crystal & symmetry & case & functional & remark & result \\
\hline
SrIrO3 & P21/c & - & ML-r²SCAN & - & electron band mass 4.1 m0 \\
SrSn3O4(10-10) slab & P-62c & - & ML-r²SCAN & - & surface energy 0.39 J/m^2 \\
CoPt(001) [P4/mmm]/MgAl2O4(100) [Fd-3m] Schottky contact & - & - & ML-r2SCAN+rVV10 with HSE06 band edges & this method failed a lab check & electron injection barrier 3.13 eV \\
Sr3Ir/ZrO2 interface & - & - & ML-r²SCAN & a learned potential made the glass & W_sep (unrelaxed) 2.72 J/m^2 \\
amorphous As9Ga13S78 & - & - & ML-r2SCAN+D3 & a learned potential made the glass & formation energy per atom -0.15 eV per atom \\
ZnCoAs & Pnma & - & ML-r²SCAN & - & E_f -0.06 eV per atom \\
Sb2S3(100) [Pnma]/TiO2(100) [P42/mnm] stack & - & - & ML-r2SCAN+rVV10 & this method failed a lab check & work per unit area to separate the interface into two free surfaces 0.27 J/m^2 \\
Mn9P12Ru4Au3 & P21/m & - & ML-r²SCAN & - & plasma energy 1.75 eV \\
Eu2SeF2 & P-3m1 & - & ML-r²SCAN & - & hole effective mass m_p* 21.2 m0 \\
Nb3VGe5B4 & Immm & neutral B vacancy, B-rich & ML-r²SCAN & - & formation energy 0.74 eV \\
N6O2S4 & P21/c & - & ML-r²SCAN & - & r2SCAN electronic dielectric constant 3.45 \\
amorphous Ga15Te85 & - & - & ML-r2SCAN+rVV10 & a learned potential made the glass & elastic modulus 20.7 GPa \\
Zr2Rh/β-Ga2O3(001) metal-semiconductor junction & - & - & ML-r²SCAN & - & specific interfacial energy -3.78 J/m^2 \\
Li10SrSn12 & I-43m & - & ML-r²SCAN & - & ion-clamped dielectric constant 18.3 \\
interface of β-(Al0.625Ga0.375)2O3 with β-Al0.75In0.25GaO3, pseudomorphic on β-Al1.5Ga0.5O3(−201) & - & - & an ML model of a dielectric-dependent hybrid with spin–orbit coupling & this method failed a lab check & conduction band discontinuity ΔE_c (positive if higher in the second layer) -0.65 eV \\
Cd2GeAs4(100) [Pnma]/BaTiO3(100) [P4mm] heterostructure & - & - & ML-r2SCAN+rVV10 with HSE06 band edges & - & valence band discontinuity ΔE_v (positive if higher in the film) 2.62 eV \\